| Crystal | Method | Remark | Effective work function [eV] |
|---|---|---|---|
| crystalline MoNbC2 electrode on a-ZrO2, interfacial oxygen 7 nm⁻² | ML-r²SCAN | a learned potential made the glass; this method failed a lab check | 4.32 |
| Lu on amorphous HfO2 | ML-r²SCAN | a learned potential made the glass; this method failed a lab check | 3.34 |
| CaLa electrode on a-HfO2, interfacial oxygen 4.5 nm⁻² | ML-r²SCAN | a learned potential made the glass; this method failed a lab check | 3.28 |
| Fe3Sc electrode on a-HfO2 | ML-r²SCAN | a learned potential made the glass; this method failed a lab check | 3.57 |
| W3Tl on amorphous SiO2 | ML-r²SCAN | a learned potential made the glass; this method failed a lab check | 4.09 |
| Ba3Ru electrode on a-HfO2, interfacial oxygen 7 nm⁻² | ML-r²SCAN | a learned potential made the glass; this method failed a lab check | 3.34 |
| CdMo electrode on a-ZrO2, interfacial oxygen 2 nm⁻² | ML-r²SCAN | a learned potential made the glass; this method failed a lab check | 4.18 |
| crystalline W3Al electrode on a-Al2O3 | ML-r²SCAN | a learned potential made the glass; this method failed a lab check | 4.21 |
| largely disordered RhRu on amorphous SiO2 | ML-r²SCAN | a learned potential made the glass; this method failed a lab check | 4.62 |
| Mg3La on amorphous Al2O3 with 4.5 O/nm² between them | ML-r²SCAN | a learned potential made the glass; this method failed a lab check | 3.19 |
| AuTa electrode on a-SiO2 | ML-r²SCAN | a learned potential made the glass; this method failed a lab check | 4.32 |
| Sb3Ru electrode on a-SiO2 | ML-r²SCAN | a learned potential made the glass; this method failed a lab check | 4.50 |
| largely disordered PdTi electrode on a-Al2O3 | ML-r²SCAN | a learned potential made the glass; this method failed a lab check | 3.91 |
| crystalline Hf3Al electrode on a-HfSiO4, interfacial oxygen 2 nm⁻² | ML-r²SCAN | a learned potential made the glass; this method failed a lab check | 3.90 |
| Bi electrode on a-ZrO2, interfacial oxygen 7 nm⁻² | ML-r²SCAN | a learned potential made the glass; this method failed a lab check | 4.94 |
| In3Ru electrode on a-Al2O3 | ML-r²SCAN | a learned potential made the glass; this method failed a lab check | 3.95 |